Estimated by a model fitted to DFT

a film of potassium tetrafluoroaluminate (001) (P4/mbm) on Sr₄As₂O (001) (I4/mmm) was studied in estimated r2SCAN+rVV10, where its work of separation equals 0.49 J/m².
Within estimated r2SCAN+rVV10, a film of zinc tin phosphide (101) (I4̄2d) on silver bromide (110) (Fm3̄m) is found to have a work of separation of 0.83 J/m².
Fm-3m PrH2(110) on P63/mmc Mg(0001) was studied in estimated r2SCAN+rVV10, where its work of separation equals 1.09 J/m².
a film of calcium oxide (100) (Fm3̄m) on lithium cobalt oxide (0001) (R3̄m) was studied in estimated r2SCAN+rVV10, where its work of separation equals 1.51 J/m².